Machine-learning estimates for known or invented materials (not simulated directly).

ML-DD-RSH-CAM gives a Na vacancy in NaSrBiSe3 (space group C2/m, no. 12) (remark: further charges may be stable) a (0/-) level relative to the valence band maximum of 0.1 eV.

ML-r2SCAN+rVV10 predicts that Re(10-10)/monolayer SnS has a Wad (unrelaxed) of 3.1 J m-2.

ML-DFT (r2SCAN) predicts that Ti5AgSb3 (space group P6_3/mcm, no. 193) has a predicted E_gap of 0.0 eV.

ML-r2SCAN+rVV10 with HSE06 band edges gives Ir(110)/monolayer phosphorene (remark: this method failed a lab check) an electron Schottky barrier of 0.5 eV.

ML-r2SCAN+rVV10 gives LuOCl (2L) (remark: this method failed a lab check) a separation energy per unit area of 0.29 J m-2.

ML-r2SCAN+rVV10 gives AuNiTe(201) surface (space group P2_13, no. 198) a surface energy per unit area of 0.8 J m-2.

ML-r2SCAN+rVV10 predicts that RbHgI3 (space group Pm-3m, no. 221) has an E_f of -0.8 eV atom⁻¹.

ML-r2SCAN with hybrid band edges predicts that amorphous Ca0.6Ti0.4O1.4 on top of Si (remark: a learned potential made the glass; this method failed a lab check) has a conduction band step from Si to Ca0.6Ti0.4O1.4 of 1.2 eV.